Surrogate-model predictions

With surrogate HSE06, we obtain for Y_Al–Fe_Al in w-AlN a binding energy (positive if they attract) (Fe_Al(-1) + Y_Al(0) → Fe_Al–Y_Al(-1)) of 0.17 eV.

Calculations on Mg on Si's site next to interstitial Cu in α-quartz SiO2 (space group P3221) with ML-HSE06 yield a binding energy (positive if they attract) (Mg_Si(-2) + Cu_i(-1) → Mg_Si–Cu_i(-3)) of -0.39 eV.

With ML-HSE06, we obtain for Cd_Hf–Ca_Hf in monoclinic HfO2 (space group P21/c) a binding energy (positive if they attract) (Ca_Hf(0) + Cd_Hf(-2) → Ca_Hf–Cd_Hf(-2)) of 0.97 eV.

With ML-predicted HSE06, we obtain for Sb_C–O_Si in 3C-SiC a binding energy (positive if they attract) (O_Si(0) + Sb_C(+1) + e⁻ → O_Si–Sb_C(0)) of 2.27 eV.

Calculations on C_i–Cd_Ga in wurtzite GaN with ML-predicted HSE06 yield a binding energy (positive if they attract) (Fermi level at the valence band's top) of 1.11 eV.

Calculations on Ni_i–Ga_i in beta-Ga2O3 (space group C2/m) with ML-HSE06 yield a binding energy (positive if they attract) (Ga_i(+3) + Ni_i(+2) → Ga_i–Ni_i(+5)) of -1.7 eV.

Calculations on Re_Al–Mg_Al in corundum (Al2O3) with ML-estimated HSE06 yield a binding energy (positive if they attract) (Fermi level at mid-gap) of 0.54 eV.